Surrogate-model predictions

monoclinic ZrO2, Cl–Sc complex (Cl_i–Sc_Zr); surrogate HSE06 (remark: shallow levels aren't counted); trap depth E_c − E_t (0/-): 2.53 eV
cubic Sc2O3 (Ia-3), Li on Sc's site next to interstitial H; ML-HSE06; binding energy (energy released on pairing) for Li_Sc′′ + H_i′ → (Li_Sc–H_i)′′′: -0.41 eV
4H-SiC, N–Al complex (N_i–Al_Si); ML-HSE06 (remark: shallow levels aren't counted); trap depth E_c − E_t (+/0): 2.61 eV
CaF2 (Fm-3m), Sc on Ca's site next to interstitial Be; ML-HSE06; binding energy (energy released on pairing) for neutral defects: 0.56 eV
θ-Al2O3, Pd diffusing interstitially, charge state +1; surrogate r2SCAN; migration barrier: 0.36 eV
β-Si3N4 (P63/m), Nb on Si's site next to Zr on Si's site; ML-estimated HSE06; binding energy (energy released on pairing) for Nb_Si′ + Zr_Si′ → (Nb_Si–Zr_Si)′′: 0.48 eV
monoclinic HfO2, Na–Zr complex (Na_i–Zr_Hf); ML-HSE06; binding energy (energy released on pairing) for Zr_Hf× + Na_i′ → (Zr_Hf–Na_i)′: 0.39 eV
zinc-blende AlAs, V_As-mediated Se_As diffusion, charge state 0; estimated r2SCAN; migration barrier: 2.68 eV
rutile GeO2, Ga diffusing interstitially, charge state +1; ML-estimated r2SCAN; migration barrier: 0.51 eV
cubic Y2O3, vacancy–Te complex (V_O–Te_O); surrogate HSE06 (remark: shallow levels aren't counted); trap level E_t − E_v (0/-): 5.25 eV
zincite (ZnO), P–In complex (P_O–In_Zn); ML-estimated HSE06; binding energy (energy released on pairing) for neutral defects: 1.88 eV
wurtzite GaN, In–Cl complex (In_Ga–Cl_N); surrogate HSE06 (remark: shallow levels aren't counted); trap level E_t − E_v (2+/0): 2.89 eV